According to ML-r2SCAN, ordered K1.2Rb0.8SnBr2F4 (P6322) has a me* of 0.7 m_0.

At the ML-r2SCAN level, La(SeH)2Br (P21/m) shows a me* of 1.2 m_0.

According to ML-r2SCAN+rVV10, Rb4ZnSb2 (R-3m) has a me* of 0.26 m_0.

According to ML-r2SCAN, CsHPO3F (P-1) has a me* of 0.5 m_0.